According to ML-r²SCAN, LaAuZnAl<sub>2</sub> (#29) has a plasma frequency of 4.29 eV. At the ML-r2SCAN+rVV10 with HSE06 band edges level, ML BiOBr contacted by PtTe (remark: this method failed a lab check) shows a Schottky barrier Φ<sub>n</sub> of -0.04 eV. At the ML-r²SCAN level, Al as a dilute alloying solute in copper (#194) shows an E<sub>sol</sub> relative to the pure solute element of -0.73 eV. According to ML-r²SCAN, Ba<sub>3</sub>ScMn<sub>4</sub>Zn<sub>2</sub>As<sub>7</sub> (#40) has an estimated bandgap of 0.57 eV. According to ML-r2SCAN and r2SCAN+rVV10, C<sub>14</sub>H<sub>12</sub>N<sub>2</sub>S<sub>4</sub> (#14) has an optical permittivity ε<sub>opt</sub> of 3.49. According to ML-r²SCAN, amorphous (ZrO<sub>2</sub>)<sub>0.68</sub>(SiO<sub>2</sub>)<sub>0.32</sub> (remark: a learned potential made the glass) has a total dielectric constant (electronic + ionic) of 15.3. At the ML-r2SCAN+rVV10 level, ML PdSe<sub>2</sub> contacted by IrTe<sub>2</sub> shows a work of adhesion W<sub>adh</sub> for rigid separation of 0.33 J/m2. According to ML-r²SCAN, a Zr<sub>3</sub>In contact on Si(001), with Pd segregation has an interfacial energy σ of -0.52 J/m2. According to ML-r²SCAN, a (021)-oriented Zr<sub>3</sub>GaGe surface (#65) has a workfunction of 3.77 eV. According to ML-HSE06 + SOC, the InP<sub>0.75</sub>As<sub>0.25</sub>/In<sub>0.25</sub>Al<sub>0.75</sub>As<sub>0.25</sub>Sb<sub>0.75</sub> heterojunction, coherently strained to (001)-oriented In<sub>0.75</sub>Al<sub>0.25</sub>P (remark: this method failed a lab check) has an E<sub>c</sub>(In<sub>0.25</sub>Al<sub>0.75</sub>As<sub>0.25</sub>Sb<sub>0.75</sub>) - E<sub>c</sub>(InAs<sub>0.25</sub>P<sub>0.75</sub>) of 0.56 eV. According to ML-r2SCAN+rVV10, Pd<sub>5</sub>AuAl (#123) has a bulk modulus of 175 GPa. At the ML-r2SCAN+rVV10 level, ML MoSi<sub>2</sub>N<sub>4</sub> contacted by PdTe<sub>2</sub> shows a work of adhesion W<sub>adh</sub> for rigid separation of 0.27 J/m2.